formula & method & remark & electron Schottky barrier [eV] \\
\hline
cubic ScAl$_{3}$(100)/trigonal La$_{2}$O$_{2}$Se(0001) interface & ML-r2SCAN+rVV10 with HSE06 band edges & this method failed a lab check & 0.7 \\
P6222 NbGe2(10-10) on F-43m ZnS(110) & ML-r2SCAN+rVV10 with HSE06 band edges & this method failed a lab check & 1.4 \\
Fd-3m Ti2C(100) on I-42m Cu2CdSnTe4(001) & ML-r2SCAN+rVV10 with HSE06 band edges & this method failed a lab check & 0.2 \\
tetragonal TiAl(101)/cubic PbTe(100) interface & ML-r2SCAN+rVV10 with HSE06 band edges & this method failed a lab check & -0.3 \\
body-centered cubic Ta(110)/β-Zr$_{2}$N$_{2}$S(10-10) interface & ML-r2SCAN+rVV10 with HSE06 band edges & this method failed a lab check & 0.0 \\
hexagonal Ta$_{4}$AlC$_{3}$(0001)/hexagonal GaN(11-20) interface, lattice match 3 & ML-r2SCAN+rVV10 with HSE06 band edges & this method failed a lab check & 0.6 \\
orthorhombic ZrSi(010)/tetragonal Ga$_{2}$Te$_{5}$(100) interface & ML-r2SCAN+rVV10 with HSE06 band edges & this method failed a lab check & 0.8 \\
MgCu2-type YNi$_{2}$(110)/monoclinic Sc$_{2}$Si$_{2}$O$_{7}$(110) interface & ML-r2SCAN+rVV10 with HSE06 band edges & this method failed a lab check & 1.4 \\